At the ML-r²SCAN level, BeSnSb₂ (space group I-42d) shows a hydrostatic bulk modulus of 53 GPa.
According to ML-r²SCAN, Pt₂Pd₃Ga₈ (space group Cmmm) has an interband ε2 (3 eV) of 11.2.